Estimates, from a fitted model

Each compound, then its ML-estimated thermal conductivity κ [W/(cm K)]
Ce₂₃Co₇Mg₄: 0.0096
AlCd₂Cl₄Sb: 0.0092
BeS₂Sn: 0.0295
Al₀.₁Ga₀.₉N: 0.320
Bi₂CdSe₄: 0.0078
Se₄Ta₅: 0.0467
Ga₂GeS₆Sr: 0.0101
GeH₁₂N₄O₂₂Sr₄: 0.0110